A fitted model's guesses for possibly hypothetical materials

MgMnGa (P4/nmm)
functional: ML-r²SCAN
transverse sound velocity: 2.75 km/s